Machine-learning estimates, not calculations

| formula | method | remark | ideal work of separation (W$_{sep}$) [J/m2] |
|---|---|---|---|
| P6/mmm NbAu$_2$(10-10)/Pm-3m TbHg(110) | surrogate r2SCAN+rVV10 | - | 3.27 |
| P63/mmc Re(0001) on Pbam Y4C5(110) | surrogate r2SCAN+rVV10 | - | 3.25 |
| P-62m CaAgAs(10-10)/Cmc2$_1$ Cs$_2$Se$_3$(110) | surrogate r2SCAN+rVV10 | - | 0.87 |
| P63/mcm Ta5N6(0001) on P-4m2 InGaSb2(100) [zincblende (110)] | surrogate r2SCAN+rVV10 | this method failed a lab check: work of separation | 1.91 |
| Fm-3m Co$_2$FeAl(110)/Fm-3m LaS(100) | surrogate r2SCAN+rVV10 | - | 1.9 |
| Fd-3m YRh2(100) on Pm-3n Nb3Sn(100) | surrogate r2SCAN+rVV10 | - | 4.65 |
| P6$_3$/mmc Tc(10-10)/R-3m Sr$_2$NBr(10-14) | surrogate r2SCAN+rVV10 | this method failed a lab check: work of separation | 2.02 |
| Pm-3m VIr$_3$(111)/Pm-3m RbHgF$_3$(100) | surrogate r2SCAN+rVV10 | this method failed a lab check: work of separation | 2.13 |
| Pm-3m PrMg(110)/P6$_3$/mmc La(0001) | surrogate r2SCAN+rVV10 | - | 1.71 |
| Cmcm V2B3(010) on Im-3m Cr(100) | surrogate r2SCAN+rVV10 | - | 6.62 |
| Pm-3m NiAl(111)/P2$_1$/m TaSe$_3$(10-1) | surrogate r2SCAN+rVV10 | - | 1.07 |
| C2/m TaAs2(20-1) on Pnma TiB(001) | surrogate r2SCAN+rVV10 | - | 3.12 |
| R-3m KTbS$_2$(0001)/P-3m1 ThCu$_2$P$_2$(10-11) | surrogate r2SCAN+rVV10 | - | 0.53 |
| P6/mmm La10Si8O3(10-10) on P-62m TaN(10-10) | surrogate r2SCAN+rVV10 | - | 2.83 |
| Pnma PtSi(101)/P-3m1 SrMg$_2$Sb$_2$(10-11) | surrogate r2SCAN+rVV10 | this method failed a lab check: work of separation | 1.23 |
| P4/nmm HfSiS(001)/F-43m BAs(110) | surrogate r2SCAN+rVV10 | this method failed a lab check: work of separation | 0.32 |
| P6/mmm BaAg$_5$(10-10)/Fm-3m CdO(100) | surrogate r2SCAN+rVV10 | this method failed a lab check: work of separation | 1.26 |
| F-43m HfPdSn(110)/Pa-3 MgSe$_2$(110) | surrogate r2SCAN+rVV10 | - | 2.43 |
| P-3m1 Ta$_2$C(01-11)/Im-3m Cr(110) | surrogate r2SCAN+rVV10 | - | 4 |
| Fm-3m Pd(111) on R-3c Ni3C(01-12) | surrogate r2SCAN+rVV10 | - | 3.96 |
| Fm-3m Pt(110) on I4/mmm Ca4As2O(101) | surrogate r2SCAN+rVV10 | this method failed a lab check: work of separation | 2.73 |
| P-6m2 MoC(10-10)/P6$_3$/mmc CuScO$_2$(11-20) | surrogate r2SCAN+rVV10 | this method failed a lab check: work of separation | 1.51 |
| Fm-3m PbTe(100)/P2$_1$2$_1$2$_1$ BaGeO$_3$(001) | surrogate r2SCAN+rVV10 | - | 0.59 |
| Fm-3m Co(111) on P-1 Te3SeO8(001) | surrogate r2SCAN+rVV10 | this method failed a lab check: work of separation | 1.53 |